Q: What does ML-r2SCAN+U shifted to the HSE06 gap give for Rb2MnF5 (#15)?
A: The Abbe number Vd is 65.